Surrogate-model predictions for possibly hypothetical materials.

compound; symmetry; method; birefringence magnitude
Sc4Be3Zn9As12; #46; ML-r2SCAN and r2SCAN+rVV10; 0.181
C13H19ClO3; #2; ML-DFT (r2SCAN); 0.151
Cs3Ba3ZrCoAs4; F-43m; ML-DFT (r2SCAN); 0.035
Li5NbTe5; C2/m; ML-hybrid DFT (HSE06); 0.586
Ni3(AsO4)2; #14; ML-hybrid DFT (HSE06); 0.047
Tl4SrCl6; #167; ML-r2SCAN and r2SCAN+rVV10; 0.033
MnGa2Se2S2; #5; ML-hybrid DFT (HSE06); 0.035
Ag2Al2Te3S; #5; ML-hybrid DFT (HSE06); 0.061
MgCd2HgSe4; #82; ML-r2SCAN and r2SCAN+rVV10; 0.013
CaLaSiPS6; R3; ML-r2SCAN and HSE06; 0.135
V4Mo2O13; #1; ML-PBEsol+U; 0.379
Ag2HfF6; #15; ML-hybrid DFT (HSE06); 0.038
CaSr14ZnO16; #123; ML-hybrid DFT (HSE06); 0.001
Fr2Pu2O7; C2/m; ML-hybrid DFT (HSE06); 0.317
double perovskite Sr2InSbO6; -; ML-hybrid DFT (HSE06); 0.009
NaGaRh4O8; #216; ML-DFT (r2SCAN); 0.000